ML-DFT-r2SCAN gives Fe₄Cr₂Th₄YCaC₁₂ [P4mm] a formation enthalpy of -0.23 eV per atom.

ML-DFT-r2SCAN predicts that Sc₂CrSi₄ [Immm] has a formation enthalpy of -0.52 eV per atom.